ML-r2SCAN+rVV10 predicts that Tl<sub>6</sub>SeBr<sub>4</sub> (#128) has an effective hole mass along the crystallographic c axis of 0.244 m₀.
ML-HSE06 gives LiCuIn2S4 (I-4) an α<sub>el</sub> of 25.0 Å³ per formula unit.
ML-r2SCAN gives Hf<sub>2</sub>TiBi<sub>3</sub>As<sub>4</sub>Pd (#5) a 400–700 nm absorption cross section per volume of a sphere in water in the small-particle limit of 11.3 μm²/μm³.
ML-r2SCAN+rVV10 predicts that KNa<sub>2</sub>SbBr<sub>6</sub> (#146) has an estimated E<sub>g</sub>^SOC of 3.18 eV.
ML-r2SCAN+rVV10 predicts that Rb<sub>5</sub>Te<sub>2</sub>Cl (#140) has a density ρ of 3.53 g/cm3.
ML-r2SCAN+U predicts that Cs<sub>3</sub>WF<sub>8</sub> (#121) (temp. 300 K) has a frequency at 90% cumulative lattice thermal conductivity of 126 cm⁻¹.
ML-r2SCAN gives BaScPt<sub>10</sub> (#47) a plasmonic quality factor −ε<sub>1</sub>/ε<sub>2</sub> at 633 nm of 0.38.
ML-r2SCAN gives Rh<sub>10</sub>Ir<sub>17</sub> (#216) a magnetization M of 0.000 μB/atom.
ML-r2SCAN predicts that SrTiNbCr<sub>2</sub>BO<sub>13</sub> (#5) has a highest figure of merit for piezoelectric energy harvesting of 1.66 GPa.
ML-r2SCAN gives Ca<sub>2</sub>Ru<sub>4</sub>AsGe<sub>3</sub> (#115) a Poisson coefficient of 0.332.
ML-r2SCAN predicts that Sr<sub>2</sub>Li<sub>3</sub>P<sub>4</sub> (#72) has a lowest Drude plasma frequency of 0.85 eV.
ML-r2SCAN gives CuHfS (#62) a C66 of 65.8 GPa.